# Neural-network predictions for real and hypothetical materials (not simulated directly)

Crystal; Symmetry; Functional; Shear modulus G [GPa]
Al4Sb2Te3; Imm2; ML-r2SCAN+rVV10; 22
Zn2Ag8P21Pd7Au5; Pm-3m; ML-PBEsol; 33
LiCu₂S₂; P-3m1, No. 164; ML-r2SCAN+rVV10; 26
YbIr₃B₂; P6/mmm, No. 191; ML-r2SCAN; 137
La4LuON4; C2/m; ML-r2SCAN+rVV10; 81
Ta₄Fe₈Mo₃O₂₄; C2/m, No. 12; ML-r2SCAN+U; 65
Li₂Te; Fm-3m, No. 225; ML-r2SCAN+rVV10; 19
Ac4Hf4Br3ClF24; P63/mmc; ML-r2SCAN; 30
NaCoGeO4; Pmmn; ML-r2SCAN; 55
Sr₂CeHfO₆; C2/m, No. 12; ML-r2SCAN+U; 61
Ti₅Ni₄In; Cmc2₁, No. 36; ML-r2SCAN; 46
AlS; Pnnm, No. 58; ML-r2SCAN+rVV10; 24
Ta₂Cr₂Ni₂O₁₁; P1, No. 1; ML-r2SCAN+U; 84
HoBiO₃; R3m, No. 160; ML-r2SCAN+rVV10; 29
W₃Pt₄Ca₄; I-42m, No. 121; ML-r2SCAN; 40
Sc2TiNi12P6Pt3; Cmmm; ML-r2SCAN; 71